These calculated values have been blurred a little, so none is exact

Within approximate HSE06, Ga on Si's site next to Ge on Si's site in α-quartz SiO2 is found to have a 0/-1 charge-state transition energy above the VBM of 1.85 eV.

A vacancy of Al next to a vacancy of O in θ-Al2O3 was studied in approximate HSE06, where its transition level above valence band (-2/-3) equals 5.54 eV.

Within approximate HSE06, the 1NN complex of Li occupying one Ga site with C at a site normally held by Ga in wurtzite GaN (P63mc) is found to have an energy of the +1/0 transition above the valence band top of 0.44 eV.

A pair made of substitutional Mg on the Si site and substitutional vanadium on the Si site in 4H-CSi was studied in approximate HSE06 hybrid DFT (remark: at or just beyond a band edge in HSE06), where its (-2/-3) charge transition level above the VBM equals 3.4 eV.

Within approximate HSE06, O substituting for N as a nearest neighbour of a single H interstitial in β-Si3N4 (remark: the host may rearrange around O_N–H_i(0)) is found to have a ε(0/-2) − E_V of 5.55 eV.

The Li_Ga-S_O complex in beta-Ga2O3 was studied in approximate HSE06, where its ε(0/-2) referenced to the valence band edge equals 2.75 eV.

P on the Si sublattice adjacent to one P atom in place of a host Si atom in HfSiO4 (I41/amd) was studied in approximate HSE06, where its +2/0 level relative to the VBM equals 4.83 eV.

Within approximate HSE06, the F vacancy beside O at a F site in alpha-CaF2 (remark: the host may rearrange around O_F–v_F(+2)) is found to have a +2/+1 thermodynamic level (from VBM) of 2.19 eV.

Si in place of one In atom next to the In vacancy in zinc-blende InP (F-43m) was studied in approximate HSE06 (remark: Si_In–v_In can rearrange into a lower defect), where its transition level above valence band (-1/-2) equals 0.91 eV.

Within approximate HSE06, Ga on the Mg site paired with Sc in place of one Mg atom in rock-salt MgO is found to have a 0/-1 ionization level above the VBM of 6.79 eV.

C on N's site next to Si on Al's site in wurtzite AlN (P63mc) was studied in approximate HSE06, where its ε(+1/0) − E_V equals 1.14 eV.

The V_Hf-H_i complex in polar orthorhombic HfO2 (Pca21) was studied in approximate HSE06 (remark: v_Hf–H_i(-5) may not be converged), where its transition level above valence band (-3/-5) equals 5.34 eV.